Machine-learning estimates, not calculations

1. cubic NbO (100)/orthorhombic FeAl6 (100) interface: surrogate r2SCAN+rVV10 work of separation W_sep 2.93 J/m2